| crystal | space group | theory | result |
|---|---|---|---|
| Ca2ZnSn3 | Cccm | ML-DFT (r2SCAN) | predicted band gap with spin-orbit coupling 0.0 eV |
| Nb3InBi | R-3m | ML-r2SCAN+rVV10 | elastic constant (C11) 172 GPa |